Estimates, from a fitted model

# ML-estimated static dielectric constant; ML-estimated formation enthalpy per atom [eV/atom]; ML-estimated fundamental band gap [eV]
TiCdS3 is 42.2 -1.14 1.15
Li0.3K0.7I is 6.4 -1.61 5.68
PbSbClB₂ is 14.0 -0.23 1.80
Ca0.4Sr0.6HfB2O6 is 11.4 -3.26 6.34
BaZr0.08Ti0.92S3 is 58 -1.92 0.40
Y₀.₂₉VBi₀.₇₁O₄ is 31.6 -2.29 2.61
KTaMoO₆ is 27.1 -2.50 3.34
BiNb₀.₉₅Os₀.₀₅Cu₀.₀₀₇V₀.₀₀₆O₄.₀₂₂ is 50 -2.16 2.52